Machine-learning estimates, not calculations

crystal & space group & system & functional & remark & (+2/+1) defect level above the top of the valence band [eV] \\
\hline
HfO2 & Pca21 & Y on Hf's site next to interstitial O & ML-estimated HSE06 hybrid DFT & shallow levels aren't counted & 0.52 \\